Surrogate-model predictions for known or invented materials:

With ML-r2SCAN, we obtain for Li2Si2O5 (Pbcn) a CBM effective mass of 0.54 m0.